Estimated by a model fitted to DFT

a V3Ge(100) [Pm-3n]/FeF2(001) [P4_2/mnm] junction was studied in ML-estimated r2SCAN+rVV10 (remark: this method failed a lab check: work of separation), where its work of separation equals 2.39 J/m².
P4/mbm Nb3B2(111) on P63/mmc PtSb(10-10) was studied in ML-estimated r2SCAN+rVV10, where its work of separation equals 2.69 J/m².
Within ML-estimated r2SCAN+rVV10, a ZnAl2Te4(100) [I-4]/MgSiAs2(101) [I-42d] junction is found to have a work of separation of 0.6 J/m².
a GeS(001) [Pnma]/BN(0001) [P6_3/mmc] junction was studied in ML-estimated r2SCAN+rVV10, where its work of separation equals 0.2 J/m².
an Ag(110) [Fm-3m]/ZnSe(100) [F-43m] junction was studied in ML-estimated r2SCAN+rVV10 (remark: this method failed a lab check: work of separation), where its work of separation equals 1.07 J/m².
a Sr3Sn2O7(100) [Cmcm]/SnF4(001) [I4/mmm] junction was studied in ML-estimated r2SCAN+rVV10, where its work of separation equals 0.44 J/m².
Within ML-estimated r2SCAN+rVV10, a K2Se(110) [Fm-3m]/ZnS(110) [F-43m] junction is found to have a work of separation of 0.67 J/m².
Within ML-estimated r2SCAN+rVV10, MoN-ended δ-MoN-type MoN(11−20) with a Sc(0001) overlayer (remark: this method has passed no lab check, and failed one on pairs that react) is found to have a work of separation of 4.2 J/m².
a TiSe2(0001) [P-3m1]/HfMo2(111) [Fd-3m] junction was studied in ML-estimated r2SCAN+rVV10, where its work of separation equals 2.39 J/m².
Fm-3m TaC(100) on Pm-3m YZn(100) was studied in ML-estimated r2SCAN+rVV10, where its work of separation equals 2.67 J/m².
Within ML-estimated r2SCAN+rVV10, B-ended rhombohedral MoB2-type MoB2(0001) with a Pt3Sn(111) overlayer (remark: this method has passed no lab check, and failed one on pairs that react) is found to have a work of separation of 2.65 J/m².
a PdCoO2(01-12) [R-3m]/LiTl(110) [Pm-3m] junction was studied in ML-estimated r2SCAN+rVV10, where its work of separation equals 2.19 J/m².
Li(110) on B-ended ReB2(0001) (rhenium diboride structure) was studied in ML-estimated r2SCAN+rVV10 (remark: this method has passed no lab check, and failed one on pairs that react), where its work of separation equals 2.76 J/m².
Within ML-estimated r2SCAN+rVV10, a HfC(100) [Fm-3m]/WN(10-12) [P-6m2] junction is found to have a work of separation of 3.34 J/m².
an IrSi(011) [Pnma]/Nb3S4(11-20) [P6_3/m] junction was studied in ML-estimated r2SCAN+rVV10, where its work of separation equals 1.33 J/m².
a TaNi2(001) [I4/mmm]/SiC(110) [F-43m] junction was studied in ML-estimated r2SCAN+rVV10 (remark: this method failed a lab check: work of separation), where its work of separation equals 3.76 J/m².